formula & symmetry & theory & vibrational contribution to the free energy at 600 K [meV atom⁻¹] \\
\hline
monoclinic BiK$_{3}$O$_{6}$Y$_{2}$ & C2/m, #12 & ML-DFT-r2SCAN & -104 \\
OSe2F10 & C2/c & ML-r²SCAN+rVV10 & -67 \\
orthorhombic strontium lutetium oxide & Cmcm, #63 & ML-DFT-r2SCAN & -84 \\
orthorhombic Ba$_{3}$OSe$_{2}$ & Pnma, #62 & ML-r²SCAN+rVV10 & -211 \\
tetragonal AsNi$_{2}$ & P4/nmm, #129 & ML-DFT-r2SCAN & -155 \\
monoclinic As$_{10}$Ba$_{4}$Ca$_{10}$O$_{5}$Sr$_{6}$ & P2/c, #13 & ML-r²SCAN+rVV10 & -168 \\
Y3TaFe3Ge2 & P-62m & ML-DFT-r2SCAN & -164 \\
Sr4PbO6 & R-3c & ML-DFT-r2SCAN & -108 \\
RbSb5Se8 & C2/m & ML-DFT-r2SCAN & -234 \\
TaS2Br2 & C2/m & ML-r²SCAN+rVV10 & -145 \\
rhombohedral LuO$_{2}$Rb & R-3m, #166 & ML-DFT-r2SCAN & -112 \\
orthorhombic Cu$_{3}$NiO$_{6}$ & Ibca, #73 & ML-r²SCAN+U & -31 \\
tetragonal AsBa$_{4}$OSb & I4mm, #107 & ML-r²SCAN+rVV10 & -237 \\
rhombohedral EuHO & R-3m, #166 & ML-DFT-r2SCAN & -20 \\
rhombohedral ordered Mg$_{0.8}$Hg$_{0.2}$Te & R3m, #160 & ML-DFT-r2SCAN & -207 \\
trigonal BeGe$_{2}$Sb$_{4}$Zn & P31m, #157 & ML-DFT-r2SCAN & -169 \\
rhombohedral Cl$_{6}$Na$_{3}$Sm & R-3, #148 & ML-r²SCAN+rVV10 & -184 \\
triclinic Ag$_{9}$K$_{3}$O$_{4}$S$_{2}$ & P1, #1 & ML-DFT-r2SCAN & -190 \\
monoclinic Ba$_{2}$S$_{4}$Sn & P2$_{1}$, #4 & ML-r²SCAN+rVV10 & -182 \\
tetragonal FeGeSr & P4/nmm, #129 & ML-DFT-r2SCAN & -177 \\
ZnIn2Te4 & I-4 & ML-DFT-r2SCAN & -229 \\
cubic Cu$_{2}$Ga & Pa-3, #205 & ML-DFT-r2SCAN & -167 \\
triclinic H$_{4}$N$_{4}$SiSn & P-1, #2 & ML-r²SCAN+rVV10 & 109 \\
trigonal Ca$_{2}$Sb$_{2}$Sr & P-3m1, #164 & ML-r²SCAN+rVV10 & -209 \\